# Predictions of a model fitted to DFT for possibly hypothetical materials (not simulated directly)

amorphous Sb14Ga10Se68Ge8; ML-DFT-HSE06 (remark: a learned potential made the glass); predicted energy gap excluding band tails 1.85 eV
a-Si₂₂Mg₁₈.₈O₅₂.₁N₇.₁; ML-DFT-HSE06 (remark: a learned potential made the glass); predicted E_g (with band tails) 4.58 eV
amorphous Al66Sb34 oxide; ML-DFT-HSE06 (remark: a learned potential made the glass); predicted E_g (with band tails) 4.22 eV
a-Si₂₅.₂Mg₁₀.₉Sc₂.₇O₅₂.₆N₈.₆; ML-DFT-HSE06 (remark: a learned potential made the glass); predicted E_g (with band tails) 4.70 eV